Estimates for ideal, clean interfaces

R-3m Bi(0001) on P63/mmc MoTe2(0001) by ML-estimated r2SCAN+rVV10 (remark: this method failed a lab check: work of separation) → ideal work of separation (W_sep) 0.35 J m-2
Pt2Ge3(100) [Pnma] deposited on CaCrO4(110) [I41/amd] by ML-estimated r2SCAN+rVV10 (remark: this method failed a lab check: work of separation) → ideal work of separation (W_sep) 0.91 J m-2
MnF2(100) [P42/mnm] deposited on CaZnF4(112) [I41/a] by ML-estimated r2SCAN+rVV10 → ideal work of separation (W_sep) 0.85 J m-2
Ni(111) on TaSi2(10−11) (C40 structure) by ML-estimated r2SCAN+rVV10 (remark: this method has passed no lab check, and failed one on pairs that react) → separation work 4.19 J m-2
Au(111) on B-ended MoB2(0001) (rhombohedral MoB2 structure) by ML-estimated r2SCAN+rVV10 (remark: this method has passed no lab check, and failed one on pairs that react) → separation work 2.44 J m-2
Pa-3 PdSb2(100) on R-3m RbLaSe2(10-14) by ML-estimated r2SCAN+rVV10 (remark: this method failed a lab check: work of separation) → ideal work of separation (W_sep) 0.54 J m-2
KErTe2(10-14) [R-3m] deposited on BeO(11-20) [P63mc] by ML-estimated r2SCAN+rVV10 → ideal work of separation (W_sep) 0.47 J m-2
MoB(001) [I41/amd] deposited on Ru(0001) [P63/mmc] by ML-estimated r2SCAN+rVV10 → ideal work of separation (W_sep) 5.11 J m-2
MnIr(110) [P4/mmm] deposited on Ni2Si(100) [Pnma] by ML-estimated r2SCAN+rVV10 → ideal work of separation (W_sep) 4.54 J m-2
TiN(100) [Fm-3m] deposited on Th(100) [Fm-3m] by ML-estimated r2SCAN+rVV10 → ideal work of separation (W_sep) 1.92 J m-2
NaI(100) [Fm-3m] deposited on PbSe(110) [Fm-3m] by ML-estimated r2SCAN+rVV10 → ideal work of separation (W_sep) 0.27 J m-2
Fm-3m RbCl(100) on P-4m2 CdZnTe2(100) [zincblende (110)] by ML-estimated r2SCAN+rVV10 → ideal work of separation (W_sep) 0.2 J m-2
InTe(110) [Fm-3m] deposited on CeO2(110) [Fm-3m] by ML-estimated r2SCAN+rVV10 (remark: this method failed a lab check: work of separation) → ideal work of separation (W_sep) 0.72 J m-2
CuGaSe2(110) [I-42d] deposited on SmSI(0001) [R-3m] by ML-estimated r2SCAN+rVV10 → ideal work of separation (W_sep) 0.19 J m-2
P63/mmc Ti3AlC2(0001) on P-421m BaS3(100) by ML-estimated r2SCAN+rVV10 (remark: this method failed a lab check: work of separation) → ideal work of separation (W_sep) 4.37 J m-2
Pmmn TaNi3(010) on P4/mmm NbRu(101) by ML-estimated r2SCAN+rVV10 → ideal work of separation (W_sep) 5.22 J m-2